CaY₇ [Fm-3m] by ML-r²SCAN => ΔE_f 0.08 eV atom⁻¹
Cd contact on AlGaN₂ (0001) by ML-r²SCAN => specific interface energy γ_i 1.20 J/m2